compound & functional & remark & effective work function [eV] \\
\hline
crystalline Mo₃Ti in contact with HfSiO₄ & ML-r²SCAN & a learned potential made the glass; this method failed a lab check & 4.19 \\
NiTi in contact with HfO₂, with 4.5 interfacial O atoms per nm² & ML-r²SCAN & a learned potential made the glass; this method failed a lab check & 3.85 \\
CaPb in contact with Al₂O₃, with 4.5 interfacial O atoms per nm² & ML-r²SCAN & a learned potential made the glass; this method failed a lab check & 3.81 \\
crystalline Y₃Zr in contact with Al₂O₃, with 2 interfacial O atoms per nm² & ML-r²SCAN & a learned potential made the glass; this method failed a lab check & 3.29 \\